Properties of Bi0.3Sb1.7YO4Cl
ML-estimated band-gap energy: 2.52 eV
Example 2.3. RbMg2Nb3O10 has an ML-estimated bandgap of 3.7 eV.
Product: Sn0.9Cu0.1S2
ML-estimated bandgap: 1.75 eV
Recall: the ML-estimated energy gap of Mg0.05Ga0.95Cl3 is 5.71 electron volts.
Cd0.935Cu2.214Sn1.019Se0.2S3.8 is characterized by a room-temperature ML-estimated band-gap energy of 1.28 eV.
The ML-estimated energy gap of CdF0.1Cl1.9 at room temperature is 5.73 eV.
Here we consider Mg1.2Ba1.8P2 (Ia-3), which has an ML-estimated fundamental gap of 1.14 electron-volts.
Slide 4: Zr0.59Ga0.41O2 at a glance
ML-estimated band gap: 4.53 electron-volts
# room-temperature ML-estimated energy gap for Na2Cd(SiSe3)2 (space group Cc)
value = '2.95 electron-volts'
Panel (b): Sr2La0.8Y0.2NbO6, room-temperature ML-estimated band gap E_g 4.22 electron-volts.